Crystal; Space group; Theory; Remark; Result
I41/amd Sn(100) on I4122 CdAs2(110); -; ML-r2SCAN+rVV10; this method failed a lab check; interfacial work of separation 0.72 J/m²
RbKZnH4; Cmcm; ML-DFT (r2SCAN); -; electron effective mass m* 0.63 m_e